BaAl2HfO6 (P-1) was studied in ML-r²SCAN, where its formation energy from the elements equals -3.4 eV per atom. BaSnBPtSe₂S₄ (C2, monoclinic) was studied in ML-r²SCAN, where its formation energy from the elements equals -0.8 eV per atom. PtAu₂ZrO₅ (P-1, triclinic) was studied in ML-r²SCAN, where its formation energy from the elements equals -1.4 eV per atom. HgZn₄O₃Se₂ (P-4, tetragonal) was studied in ML-r²SCAN+rVV10, where its formation energy from the elements equals -1.1 eV per atom.